Crystal & Symmetry & Functional & Reflectance at a wavelength of 450 nm [%] \\
\hline
Ge16Te8Se9O3 & F-43m & ML-r2SCAN+rVV10 & 40.9 \\